Estimated by a model fitted to DFT

ML-HSE run on baddeleyite-type HfO2, O vacancy adjacent to Li substituting for Hf finished: binding energy (Li_{Hf}′′′ + V_{O}× ⇌ (Li_{Hf}-V_{O})′′′, positive means attraction) = 0.22 eV